formula	space group	functional	n_max − n_min
Ba3Ni5Ga2O11	F-43m, No. 216	ML-HSE06	0.010
Rb2ThGe6	P4_2/nmc, No. 137	ML-r2SCAN and r2SCAN+rVV10	0.270
NaLi2ThHF8	I-4m2	ML-r²SCAN	0.015
Na4Zr2Se6	C2/m	ML-HSE06	0.417
AgHoP4O12	C2/c, No. 15	ML-HSE06	0.030
MnTi2O6	Pbcn, No. 60	ML-r2SCAN+U and HSE06	0.162
GdBiLu2O6	R3, No. 146	ML-HSE06, on the structure from r2SCAN+U, of the electrons alone, at long wavelengths	0.038
TiAs2O7	P1, No. 1	ML-HSE06, of the electrons alone, at long wavelengths	0.079
Ni2ZrTiO6	P4mm, No. 99	ML-r2SCANh, of the electrons alone, at long wavelengths	0.046
CaTc(PaO4)2	C2/m	ML-HSE06	0.206
double perovskite Ca2InOsO6	-	ML-r²SCAN	0.043
ScGaN2	Pna21	ML-r2SCAN, of the electrons alone, at long wavelengths	0.061